# ML estimates for real and hypothetical materials (not simulated directly)

crystal, space group, functional, result
CsKSiOSeS, C2/m, ML-r2SCAN+rVV10, hole eff. mass 3.6 m_e
SrSnSe2, #166, "ML-r2SCAN+rVV10, without spin-orbit coupling, averaged at 300 K", average effective mass of holes 0.41 m_e
CaSr3Br8, R-3m, ML-r2SCAN+rVV10, hole eff. mass 1.59 m_e
Rb2Mg5As4, #63, ML-r2SCAN+rVV10, hole eff. mass 0.92 m_e